Task: estimate the ML-r²SCAN+U result for BeAlMoO4 in C2/c.
Answer: bulk modulus K 213 GPa

Task: estimate the ML-r²SCAN result for a neutral Se vacancy in Sc4GeSe3 in P63/mmc (Se-rich).
Answer: ΔEf 4.45 eV

Task: estimate the ML-r²SCAN and r²SCAN+rVV10 result for Ba9Zr6TeSe20 in C2/c.
Answer: static k value 27.9

Q: What does ML-r²SCAN give for the (010) surface of FeVO4 in P21/c?
A: The valence band maximum below the vacuum level is 7.66 eV.

Q: What does ML-r²SCAN give for YZr in No. 63?
A: The shear modulus G is 31.5 GPa.

Q: What does ML-r²SCAN give for Y3SnAs2 in No. 164?
A: The resistivity ρ at 300 K is 30.9 μΩ cm.

Q: What does ML-r²SCAN+rVV10 with HSE06 band edges give for RbAu(110)/Cu3PSe4(010)?
A: The barrier height for holes going from RbAu to Cu3PSe4 is 0.59 eV.

Q: What does ML-r²SCAN on a learned potential's paths give for interstitial selenium (Se_i) diffusion in Ni5InSe in No. 123 (path: the easiest)?
A: The migration barrier Em is 1.16 eV.

Task: estimate the ML-r²SCAN result for amorphous SiO2/HfO2 with an oxide layer of Zr, at 10.9×10¹⁴ cations/cm² (remark: a learned potential made the glass; this method failed a lab check; the HfO2 is largely crystalline).
Answer: shift in threshold voltage -0.091 V

Task: estimate the ML-r²SCAN result for an isolated S solute atom in Zr in No. 194.
Answer: solution energy E_sol (elemental solute reference) -1.31 eV

Task: estimate the ML model of an optimally tuned hybrid with spin-orbit coupling result for RbNaSn2O3 in R-3m.
Answer: predicted electronic band gap 2.16 eV

Q: What does ML-r²SCAN with HSE06 band edges give for germanium on the calcium site (GeCa) in Ca2GeSiP4 in No. 82 (remark: further charges may be stable)?
A: The charge-state transition level (0/+1) referenced to the VBM is 0.40 eV.